A fitted model's guesses for real and hypothetical materials

When amorphous In70Al21Sn9 oxide is calculated with ML-r²SCAN+rVV10 (remark: a learned potential made the glass), the Young's modulus is 115 GPa.
When Ru3P4(0001) surface in P-6m2 is calculated with ML-BEEF-vdW, on RPBE's structures, the adsorption energy of H by BEEF-vdW is -0.36 eV.
When the hafnium oxide–W3Au interface is calculated with ML-r²SCAN (remark: a learned potential made the glass; this method failed a lab check), the effective work function is 4.15 eV.
We ran ML-r²SCAN+rVV10 on Cs2SnI5Cl in Cmme and found that its estimated band gap is 0.60 eV.
When CaSc2(210) surface in Fd-3m is calculated with ML-PBEsol, the work function is 3.06 eV.
We ran ML-HSE06 + SOC on the interface of Ga0.875In0.125Sb with gallium antimonide, strained to InP (110) (remark: this method failed a lab check) and found that its electron barrier from the first layer into the second is 0.10 eV.
We ran ML-r²SCAN with HSE06 band edges on a Ge-on-Sb substitution in half-Heusler TmPtSb (in the growth regime where the defect forms most readily) (remark: further charges may be stable) and found that its formation energy with Fermi level in mid gap is -0.04 eV.
When Pr on Sr's site in Sr3GeO in Pnma (in the growth that favours it most) is calculated with ML-r²SCAN+rVV10 with HSE06 band edges (remark: further charges may be stable), the formation energy with Fermi level in mid gap is 0.21 eV.